Estimated by a model fitted to DFT

{"formula": "titanium disilicide (111) [Fddd]/LaCu₂(0001) [P6/mmm] interface", "xc": "ML-predicted r²SCAN+rVV10", "work of separation [J/m²]": 2.89}
{"formula": "Zr₅Te₄(110) [I4/m]/arsenic telluride (001) [C2/m] interface", "xc": "ML-predicted r²SCAN+rVV10", "remark": "this method failed a lab check: work of separation", "work of separation [J/m²]": 0.72}
{"formula": "titanium monosilicide (110) [Pnma]/thorium(110) [Fm-3m] interface", "xc": "ML-predicted r²SCAN+rVV10", "work of separation [J/m²]": 2.68}
{"formula": "zirconium(0001)/strontium oxide (110)", "xc": "ML-predicted r²SCAN+rVV10", "remark": "this method failed a lab check: a work of adhesion's change between two substrates", "work of separation [J/m²]": 2.35}